Machine-learning estimates, not calculations

Q: What does surrogate r2SCAN+rVV10 give for V-terminated SrVO3(001) covered by Li(110) (remark: this method has passed no lab check, and failed one on pairs that react)?
A: The ideal work of separation is 2.18 J/m2.

Q: What does surrogate r2SCAN+rVV10 give for SnF3(110)/SrBiO3(010)?
A: The ideal work of separation is 1.76 J/m2.

Task: estimate the surrogate r2SCAN+rVV10 result for RhTe(10-10)/PdTe2(0001).
Answer: ideal work of separation 0.48 J/m2

Q: What does surrogate r2SCAN+rVV10 give for BP(110)/BaSiN2(010)?
A: The ideal work of separation is 0.68 J/m2.

Q: What does surrogate r2SCAN+rVV10 give for I-42d AgAlS2(101) on P-42m AgIn5Se8(001)?
A: The ideal work of separation is 0.47 J/m2.

Task: estimate the surrogate r2SCAN+rVV10 result for Pnma Ir2Si(001) on P4/mmm TaRu(101).
Answer: ideal work of separation 4.76 J/m2

Q: What does surrogate r2SCAN+rVV10 give for Pd(111)/RbHoS2(10-11) (remark: this method failed a lab check: work of separation)?
A: The ideal work of separation is 1.2 J/m2.

Q: What does surrogate r2SCAN+rVV10 give for La4Ti3O12(0001)/SiC2N4(111)?
A: The ideal work of separation is 1.49 J/m2.

Q: What does surrogate r2SCAN+rVV10 give for Zn(0001) on PdCoO2(01−12) (delafossite structure) (remark: this method has passed no lab check, and failed one on pairs that react)?
A: The ideal work of separation is 1.41 J/m2.

Task: estimate the surrogate r2SCAN+rVV10 result for I41/amd Sn(110) on P42/nmc Nb4O5(201).
Answer: ideal work of separation 1.24 J/m2

Task: estimate the surrogate r2SCAN+rVV10 result for MgF2(101) covered by NiAl(110) (remark: this method failed a lab check: a work of adhesion's change between two substrates).
Answer: ideal work of separation 0.52 J/m2

Task: estimate the surrogate r2SCAN+rVV10 result for V3Si(100)/SrSi6N8(100) (remark: this method failed a lab check: work of separation).
Answer: ideal work of separation 3.24 J/m2

Task: estimate the surrogate r2SCAN+rVV10 result for PdCoO2(01-12)/Nb3Ge(111).
Answer: ideal work of separation 3.38 J/m2

Task: estimate the surrogate r2SCAN+rVV10 result for AuSn(0001)/α-W(110).
Answer: ideal work of separation 3.25 J/m2

Q: What does surrogate r2SCAN+rVV10 give for TaC(100)/TbNiSb(100) (remark: this method failed a lab check: work of separation)?
A: The ideal work of separation is 1.89 J/m2.

Task: estimate the surrogate r2SCAN+rVV10 result for I4/mmm SrGa4(112) on Fm-3m TiC(100).
Answer: ideal work of separation 1.63 J/m2

Q: What does surrogate r2SCAN+rVV10 give for Co(0001) on ZrO2(110) (polar orthorhombic hafnia structure) (remark: this method failed a lab check: a work of adhesion's change between two substrates)?
A: The ideal work of separation is 1.71 J/m2.

Task: estimate the surrogate r2SCAN+rVV10 result for Pm-3m SrTl(111) on R32 Ni3Se2(10-11).
Answer: ideal work of separation 1.35 J/m2

Task: estimate the surrogate r2SCAN+rVV10 result for Pm-3m Ni3Si(100) on P-3m1 PtTe2(0001).
Answer: ideal work of separation 2.36 J/m2

Task: estimate the surrogate r2SCAN+rVV10 result for Pnnm PtO2(010) on Pnnm RuSb2(110).
Answer: ideal work of separation 2.73 J/m2

Q: What does surrogate r2SCAN+rVV10 give for tetragonal MoO2(101)/Hf3AlN(001)?
A: The ideal work of separation is 3.33 J/m2.

Q: What does surrogate r2SCAN+rVV10 give for Fm-3m Au(100) on R-3m KLaO2(10-14) (remark: this method failed a lab check: work of separation)?
A: The ideal work of separation is 0.82 J/m2.

Task: estimate the surrogate r2SCAN+rVV10 result for monoclinic MoO2(100)/Nb5Ge3(101).
Answer: ideal work of separation 2.78 J/m2

Task: estimate the surrogate r2SCAN+rVV10 result for LaCu2(0001)/Au2O3(110) (remark: this method failed a lab check: work of separation).
Answer: ideal work of separation 6.46 J/m2